Machine-learning estimates, not calculations

Q: What does ML-predicted HSE06 give for an indium dopant on a hafnium site next to a lanthanum dopant on a hafnium site in m-HfO2 (remark: shallow levels aren't counted)?
A: The (+/0) level relative to the valence band maximum is 0.35 eV.

Task: estimate the ML-estimated HSE06 result for Cl on C's site next to Cl on C's site in 4H-SiC in P63mc (remark: shallow levels aren't counted).
Answer: (3+/2+) level relative to the valence band maximum 1.49 eV